PbGeO3 (C2/c), (010) surface; ML-r2SCAN+U; predicted surface electronic gap 3.00 eV